Values estimated by a neural network for known or invented materials (not simulated directly):

When SnZr2O6 (space group P4_2/mnm, no. 136) is calculated with ML-DFT-r2SCAN, the shear modulus is 97 GPa.
When YNbGe (space group I4/mmm) is calculated with ML-DFT (LDA), the shear modulus is 50 GPa.
We ran ML-DFT-r2SCAN on HfTi4Ir (space group C2/m) and found that its shear modulus is 72 GPa.
When AuZnScGe (space group C2/m, no. 12) is calculated with ML-DFT-r2SCAN, the shear modulus is 38 GPa.
When cobalt disulfide (space group C2/m, no. 12) is calculated with ML-r2SCAN+rVV10, the shear modulus is 56 GPa.
When WGe35C36 (space group P3m1, no. 156) is calculated with ML-DFT-r2SCAN, the shear modulus is 158 GPa.
When Ca4Rh (space group Cmce) is calculated with ML-r2SCAN+rVV10, the shear modulus is 13 GPa.
When Ca4As2S (space group Cmcm) is calculated with ML-DFT-r2SCAN, the shear modulus is 27 GPa.